Surrogate-model predictions

[ML-predicted DFT-HSE06] monoclinic HfO2 [P21/c], Ba on Hf's site next to interstitial O: binding energy (positive if they attract) (Ba_Hf(0) + O_i(+1) → Ba_Hf–O_i(+1)) = 1.53 eV